# ML estimates for possibly hypothetical materials (not simulated directly)

Compound, Symmetry, Theory, Permittivity at 633 nm (ε2)
Ba3ErSn6Mo3, No. 221, ML-DFT (r2SCAN), 16.9
TaV2Mo3, No. 87, ML-DFT (r2SCAN), 27.7
BaSc4In5, No. 123, ML-DFT (r2SCAN), 20.1
La6SbAs3P2, No. 12, ML-r2SCAN+rVV10, 8.0
Ba2IrSnC, No. 123, ML-r2SCAN+rVV10, 9.1
Hf3Ga, No. 221, ML-DFT (r2SCAN), 26.1
La7Al13, No. 164, ML-DFT (r2SCAN), 28.9
ScNb6Mo2, No. 12, ML-DFT (r2SCAN), 25.0
Mg5GaSn4, No. 123, ML-DFT (r2SCAN), 15.9
Y8Ge5Fe, No. 82, ML-DFT (r2SCAN), 16.4
Ba3CrGa3Sn3Pd3Rh7, I4/mmm, ML-DFT (r2SCAN), 18.2
Ca5Nd3Si6Ag4Pt10, Pmm2, ML-DFT (r2SCAN), 14.9
Y3Sb2S, No. 71, ML-r2SCAN+rVV10, 7.0
HfNb3Cr, No. 8, ML-DFT (r2SCAN), 25.1
W2VAl4Ge2, No. 5, ML-DFT (r2SCAN), 18.2
Mg4NiAg2H6Pd2, No. 6, ML-DFT (r2SCAN), 8.0
Fe3Co, No. 65, ML-DFT (r2SCAN), 18.9
Sm3Zr5Ni4Sn3, No. 21, ML-DFT (r2SCAN), 19.3
Mg2FeCoAu8, No. 12, ML-DFT (r2SCAN), 17.8
Ba4Fe4O11, No. 123, ML-DFT (r2SCAN), 3.4
Ca2Pd6As3, No. 189, ML-DFT (r2SCAN), 20.0
ScSnAl4, No. 216, ML-DFT (r2SCAN), 35.5
La35TaAl21Ni14Sn2, No. 63, ML-DFT (r2SCAN), 22.2
MgTa2Zn2, No. 12, ML-DFT (r2SCAN), 24.5
CrSnTe8Mo2Au, No. 29, ML-DFT (r2SCAN), 15.3
ZrTi4Pt5, No. 123, ML-DFT (r2SCAN), 23.4
SrRu3, No. 187, ML-DFT (r2SCAN), 25.0
La4Ti2Ni4Bi2N3, No. 63, ML-DFT (r2SCAN), 15.5
Ba3Hf5Zr4In2Sn3, No. 147, ML-DFT (r2SCAN), 16.7
ScTi3O, No. 221, ML-DFT (r2SCAN), 21.3
Mg4Fe2GaAl, P-6m2, ML-DFT (r2SCAN), 22.7
Zr2Al7Fe2Cu2Ru4, No. 65, ML-DFT (r2SCAN), 20.2